Surrogate-model predictions for materials that may not exist (not first-principles results)

ML-DFT (r2SCAN) predicts that As12 Ca11 Ga2 Ti2 in P-42m has a κL (avg., isotopically pure, 300 K, r2SCAN-BTE) of 2.0 W/m·K.